Estimated by a model fitted to DFT

[estimated HSE06] corundum (aluminum oxide), interstitial Al paired with the Cu interstitial: pairing energy (neutral defects, positive = bound) = 3.24 eV
[ML-HSE06] monoclinic zirconium dioxide, As at the Zr position paired with a Zr vacancy defect: pairing energy ((As_Zr–Vac_Zr) (q = +1) formed from As_Zr (q = +1) + Vac_Zr (q = 0), positive = bound) = 0.55 eV